Rough figures, taken from calculations and perturbed at random

Within approximate HSE06, a single Al atom replacing Zn with Cl at a site normally held by Te as its nearest neighbour in zinc-blende ZnTe (remark: the host may rearrange around Al_Zn–Cl_Te(0); Al_Zn–Cl_Te can rearrange into a lower defect) is found to have a location of ε(+2/0) above the valence band edge of 1.58 eV. A single In atom replacing Hf immediately neighbouring a vacant O site in monoclinic HfO2 was studied in approximate HSE06, where its +1/-1 level relative to the VBM equals 3.45 eV. Within approximate HSE06, a Sc vacancy in bixbyite Sc2O3 (remark: the host may rearrange around v_Sc(+2); the host may rearrange around v_Sc(+1); a lower state of v_Sc(+2) may be missing) is found to have a +2/+1 charge-state transition energy above the VBM of 0.69 eV. Within approximate HSE06, one F atom in place of a host O atom immediately neighbouring the Ca-on-Al substitution in α-Al2O3 is found to have a ε(0/-2) − E_V of 7.52 eV. Strontium on the zirconium site paired with an Y_Zr substitution in monoclinic ZrO2 was studied in approximate HSE06 (remark: the host may rearrange around Sr_Zr–Y_Zr(-1)), where its transition level above valence band (-1/-3) equals 1.81 eV. Within approximate HSE06, the Si_Al substitutional defect directly beside an empty As lattice site in zinc-blende AlAs in F-43m (remark: Si_Al–v_As can rearrange into a lower defect) is found to have a transition level above valence band (0/-1) of 1.54 eV. The first-neighbour pair formed by F occupying one O site and substitutional F on the O site in Hf0.5Zr0.5O2 in hafnia's polar orthorhombic form, with Hf and Zr in alternate (001) planes was studied in approximate HSE06, where its ε(+2/-2) referenced to the valence band edge equals 4.95 eV. A vacant W site beside Mo in place of one W atom in 2H-WSe2 was studied in approximate HSE06, where its -1/-2 charge-state transition energy above the VBM equals 0.78 eV. O on N's site in bulk hexagonal BN was studied in approximate HSE06, where its +1/0 charge-state transition energy above the VBM equals 4.55 eV. The Mo_In substitutional defect immediately neighbouring N substituting for O in bixbyite In2O3 was studied in approximate HSE06 (remark: the host may rearrange around Mo_In–N_O(+7); Mo_In–N_O(+7) may not be converged; the host may rearrange around Mo_In–N_O(+4)), where its thermodynamic charge transition level (+7/+4) from the valence band equals 0.85 eV. One Be atom in place of a host Ga atom as a nearest neighbour of the Ca-on-Ga substitution in wurtzite GaN in P63mc was studied in approximate HSE06 (remark: the host may rearrange around Be_Ga–Ca_Ga(+1)), where its transition level for +1/0 relative to the VBM equals 0.31 eV. Within approximate HSE06, one As atom in place of a host Ga atom and a single Cu atom replacing Ga on neighbouring sites in zinc-blende GaAs is found to have a transition level above valence band (0/-1) of 0.89 eV.